Surrogate-model predictions

Compound & Case & Method & Defect-pair binding energy for Re_Hf(+3) + C_i(+4) → Re_Hf–C_i(+7) [eV] \\
\hline
Hf0.5Zr0.5O2 in hafnia's polar orthorhombic form, with Hf and Zr in alternate (001) planes & Re on Hf's site next to interstitial C & estimated HSE06 & -1.12 \\